Rough figures, taken from calculations and perturbed at random

monoclinic HfO2, 1NN complex of one Si atom in place of a host Hf atom with O at an interstitial site by approximate HSE06 (remark: some electrons of Si_Hf–O_i(-4) may be the host's own; Si_Hf–O_i(-4) may not be converged) → -2/-4 charge-state transition energy above the VBM 5.57 eV